Approximate values from a learned model for possibly hypothetical materials (not simulated directly)

We ran ML-r²SCAN+U on Mg2NiV2O8 (Cmce) and found that its Θ_D is 632 K.
When BaCr3O8 (C2/m) is calculated with ML-r²SCAN+rVV10, the crystal density is 4.0 g/cm3.